Properties predicted by machine learning.

With ML-r2SCAN+rVV10 with HSE06 band edges, we obtain for Pb(111) on MoO3(100) (molybdite structure) an electron barrier of 0.4 eV.